CoNb2N3 (P63/mcm) by ML-r2SCAN meta-GGA → elastic modulus c13 140 GPa
Y8Zn2In (C2/m) by ML-r2SCAN meta-GGA → elastic modulus c13 32 GPa
Nb3 Ta5 V2 Zr1 (#64) by ML-r2SCAN meta-GGA → elastic modulus c13 131 GPa
C12 Hf1 Ta23 (#156) by ML-r2SCAN meta-GGA → elastic modulus c13 167 GPa
Ni6 Sc3 Zn3 Zr1 (#139) by ML-r2SCAN meta-GGA → elastic modulus c13 114 GPa
ZrSnSiO6 (P-31c) by ML-r2SCAN+rVV10 → elastic modulus c13 146 GPa
Ga21 Ge1 Ir20 Lu7 (#65) by ML-r2SCAN meta-GGA → elastic modulus c13 140 GPa
Ge6 Mg5 Mo1 Ru3 Ta5 (#156) by ML-r2SCAN meta-GGA → elastic modulus c13 82 GPa
Al2 Co6 Hf6 Ni3 S1 (#123) by ML-r2SCAN meta-GGA → elastic modulus c13 115 GPa
Cu2 Ga3 Ni2 Si1 Ti2 Zn2 (#26) by ML-r2SCAN meta-GGA → elastic modulus c13 99 GPa
Ce1 O12 P4 Tl1 (#4) by ML-r2SCAN+U → elastic modulus c13 25 GPa
AgGaTeSe (Cc) by ML-r2SCAN+rVV10 → elastic modulus c13 44 GPa